Estimates, from a fitted model

The ML-estimated electron work function shown by NdO6 is 5.13 electron-volts.

Product: V0.7Ti0.3O2
ML-estimated work function φ: 5.68 eV